Predictions of a model fitted to DFT for possibly hypothetical materials (not simulated directly)

SrMg2Ir2 (P4/mbm) by ML-r2SCAN → rigidity modulus 40 GPa
NaMg4Sn2 (#136) by ML-r2SCAN → rigidity modulus 19 GPa
PHS2 (Pna21) by ML-r²SCAN+D4 → rigidity modulus 6 GPa
Ca4La2Cd3PbO4 (#139) by ML-r²SCAN+rVV10 → rigidity modulus 38 GPa
ordered Zr0.25Ti0.75O2 (#65) by ML-r²SCAN+U → rigidity modulus 107 GPa
InCr4Te8 (F-43m) by ML-r2SCAN → rigidity modulus 14 GPa
LiNbFe2P2 (#11) by ML-r2SCAN → rigidity modulus 76 GPa
Co3IrPt2 (P4/mmm) by ML-r²SCAN+rVV10 → rigidity modulus 122 GPa
Nb7B8Ru16Pt (#63) by ML-r2SCAN → rigidity modulus 159 GPa
HfAs (#194) by ML-r2SCAN → rigidity modulus 74 GPa
Ca4Nb5Cu2Ni2N4 (I4/m) by ML-r2SCAN → rigidity modulus 60 GPa
LiMg2BS4 (Pmn21) by ML-r²SCAN+rVV10 → rigidity modulus 24 GPa
K2La4Sn2S11 (#130) by ML-r²SCAN+rVV10 → rigidity modulus 22 GPa
Ti2Ru4SiGe (P4/mmm) by ML-r²SCAN+rVV10 → rigidity modulus 141 GPa
HfZr2Pd2In3 (#38) by ML-r2SCAN → rigidity modulus 53 GPa
K3Nd4TaNb2O15 (P-1) by ML-r2SCAN → rigidity modulus 45 GPa
BaRh6As4 (Pmmn) by ML-r2SCAN → rigidity modulus 58 GPa
Cs2HF (R-3m) by ML-r²SCAN+rVV10 → rigidity modulus 8 GPa
CaB6O4(VO4)4 (P-1) by ML-r2SCAN → rigidity modulus 34 GPa
SrIn2S4 (#70) by ML-r²SCAN+rVV10 → rigidity modulus 20 GPa
ordered NiHf0.5Zr0.5S3 (#160) by ML-r²SCAN+rVV10 → rigidity modulus 31 GPa
Sc2ZrGaSi (#123) by ML-r2SCAN → rigidity modulus 62 GPa
Mg12Zr3Zn11Pd3 (#107) by ML-r2SCAN → rigidity modulus 40 GPa
Ge3CO8 (Cmmm) by ML-PBEsol → rigidity modulus 151 GPa
Ag2Mn (#224) by ML-r²SCAN+U → rigidity modulus 29 GPa
Ca3SiI2 (Fddd) by ML-r²SCAN+rVV10 → rigidity modulus 18 GPa
TiTaS6 (#2) by ML-r2SCAN → rigidity modulus 21 GPa
Ti2Nb2Ir3 (#166) by ML-r2SCAN → rigidity modulus 96 GPa
Nb2Hg4ClF6 (#63) by ML-r²SCAN+rVV10 → rigidity modulus 14 GPa
PtNiAg2 (#59) by ML-r2SCAN → rigidity modulus 44 GPa
ScAgRu (#107) by ML-r2SCAN → rigidity modulus 53 GPa
Mn9Al3Si2C9 (Amm2) by ML-r2SCAN → rigidity modulus 111 GPa